Formula & Space group & Functional & Formation energy [eV/atom] \\
\hline
Sr$_{14}$Al$_8$Fe$_6$GeS$_7$ & Amm2 & ML-r²SCAN & -0.95 \\